# Estimates from a network trained on simulations for materials that may not exist (not simulated directly)

With ML-r²SCAN, we obtain for half-Heusler LiAlSi a max. piezo charge constant d (shear mode) of 6.5 pC/N.

With ML-r²SCAN, we obtain for MnTi4S8 (R-3m) a spectral extent of optical hyperbolicity of 0.120 eV.

Calculations on LiCoCl3 (P21/m) with ML-r2SCAN+U shifted to the HSE06 gap yield an ideal PCE at 0.5 μm absorber thickness (direct transitions only) of 0.1 %.

With ML-r²SCAN, we obtain for SrIrNi2Ga (P4/mmm) a √⟨v_F²⟩ of 3.59 ×10⁵ m/s.

With ML-r²SCAN, we obtain for Hf2PdIn2 (P4/mbm) a Re εr at 633 nm wavelength of 5.0.

With ML-r²SCAN, we obtain for Y3Ga3Cu6Bi4O18 (P-1) a predicted V(∂Eg^dir/∂V) of 0.05 eV.

With ML-r2SCAN+rVV10, we obtain for Mg24Zn7MnTe32 (P-43m) a net magnetization of 0.035 T.

Calculations on Sc5Pt6Sn (Immm) with ML-r²SCAN yield a minimum unscreened ħω_p over polarizations of 3.72 eV.

With ML-r2SCAN shifted to the HSE06 gap, we obtain for BeSi4S9 (P42/mnm) an ideal PCE at 0.5 μm absorber thickness (direct transitions only) of 0.1 %.

With ML-r²SCAN, we obtain for the (01-14) surface of Zr3Sn7O20 (P-3m1) (from the bulk band edges) an EA of 4.51 eV.

With ML-r2SCAN shifted to the HSE06 gap, we obtain for AgAlCS4 (I-4) an ideal PCE at 0.5 μm absorber thickness (direct transitions only) of 0.7 %.

Calculations on NaTl7Tc4Cl24 (P-31c) with ML-r2SCAN+rVV10 shifted to the HSE06 gap yield an Abbe value of 10.6.